Properties predicted by machine learning for possibly hypothetical materials.

| Crystal | Space group | System | Theory | Remark | Result |
|---|---|---|---|---|---|
| MnSiGe | P-62m | (10-11) surface | ML-DFT (r2SCAN) | - | work function 4.5 eV |
| C3Nb2S2 | C2/m, #12 | - | ML-DFT-PBEsol | - | resistivity at 300 K 54 μΩ cm |
| ClMg16S15 | I-43m, #217 | - | ML-r2SCANh | - | estimated band gap 0.0 eV |
| Mn3Co2Ni4H9 | P-62m | - | ML-DFT (r2SCAN) | - | bulk modulus 150 GPa |
| BL Ga2Se5 | - | - | ML-r2SCAN+rVV10 | this method failed a lab check | work of separation 0.28 J/m² |
| a-TaZrY (atomic ratio Ta:Zr:Y = 73:24:3) | - | - | ML-DFT (r2SCAN) | a learned potential made the glass | density 13.1 g/cm³ |
| MgSiO3 | R-3 | Li on Mg's site, in the growth that favours it most | ML-r2SCAN with HSE06 band edges | further charges may be stable | formation energy with Fermi level in mid gap -0.9 eV |
| amorphous Zr52Al30Ba18 oxide | - | - | ML-DFT (r2SCAN) | a learned potential made the glass | static dielectric constant 16 |
| Ni(111)–SnO2-ended BaSnO3(001) interface | - | - | ML-r2SCAN+rVV10 with HSE06 band edges | - | electron barrier 0.0 eV |
| non-crystalline Nb18.2Hf6.6La6.6O68.6 | - | - | ML-DFT (r2SCAN) | a learned potential made the glass | static dielectric constant 22 |
| YLuO3/Na0.5Ag0.5TaO3 on SrTiO3(001) | - | - | an ML model of a dielectric-dependent hybrid with spin–orbit coupling | this method failed a lab check | electron barrier from the first layer into the second -3.0 eV |
| HfTaV2 | Fm-3m, #225 | (211) facet | ML-DFT (r2SCAN) | - | surface energy 2.3 J/m² |
| O12TeYb6 | I-42m, #121 | - | ML-DFT (r2SCAN) | without LO-TO splitting | highest zone-center phonon frequency 685 cm⁻¹ |
| AgAlTe4Zn2 | P-1, #2 | - | ML-r2SCAN and r2SCAN+rVV10 | - | static dielectric constant 10 |
| Fm-3m CrN(100) on Fd-3m Si(100), fit 3 | - | - | ML-r2SCAN+rVV10 with HSE06 band edges | - | valence offset (film less substrate) -0.7 eV |
| ScPt3 contact to GaSb(001) | - | - | ML-DFT (r2SCAN) | - | interface energy 0.5 J/m² |